Estimated by a model fitted to DFT

ML-r²SCAN+rVV10 run on Ag₃Sn(001)/CaGa₂As₂(10-14) (remark: this method failed a lab check: work of separation) finished: work of separation (WoS) = 0.94 J/m2
ML-r²SCAN+rVV10 run on hexagonal niobium nitride (10-10)/Nb₂B₃(010) finished: work of separation (WoS) = 3.65 J/m2
ML-r²SCAN+rVV10 run on nickel subsulfide (10-11)/sodium(100) finished: work of separation (WoS) = 1.25 J/m2
ML-r²SCAN+rVV10 run on titanium monoboride (001)/Ti₃InN(100) finished: work of separation (WoS) = 6.18 J/m2
ML-r²SCAN+rVV10 run on Ba₃SnO(110)/Zr₅Si₃(10-10) finished: work of separation (WoS) = 2.11 J/m2
ML-r²SCAN+rVV10 run on barium bromide (001)/CaAgAs(10-10) finished: work of separation (WoS) = 0.73 J/m2
ML-r²SCAN+rVV10 run on body-centered cubic tungsten(100)/terbium arsenide (100) finished: work of separation (WoS) = 2.77 J/m2
ML-r²SCAN+rVV10 run on P-3m1 MgBr2(0001) on Pnma SrY2O4(100) finished: work of separation (WoS) = 0.29 J/m2
ML-r²SCAN+rVV10 run on niobium(110) on top of silica(110) (rutile type) (remark: this method failed a lab check: a work of adhesion's change between two substrates) finished: interfacial cleavage energy = 1.76 J/m2
ML-r²SCAN+rVV10 run on trivanadium silicide (100)/barium hexafluoronickelate(IV) (11-20) (remark: this method failed a lab check: work of separation) finished: work of separation (WoS) = 3.62 J/m2
ML-r²SCAN+rVV10 run on iridium(100)/tantalum hemicarbide (0001) finished: work of separation (WoS) = 7.46 J/m2
ML-r²SCAN+rVV10 run on NdCd(110)/Rb₂PtS₂(001) (remark: this method failed a lab check: work of separation) finished: work of separation (WoS) = 0.49 J/m2